triclinic BeMnO3 [P-1]
functional: ML-HSE
predicted least direct gap: 3.04 eV